Estimates from a network trained on simulations for real and hypothetical materials (not first-principles results).

| Crystal | Symmetry | Method | Refractive index at 589 nm (across c) |
|---|---|---|---|
| In₃Mo₂Cl₉ | P6₃/mmc, No. 194 | ML-r2SCAN+U+rVV10 shifted to the HSE06 gap | 2.23 |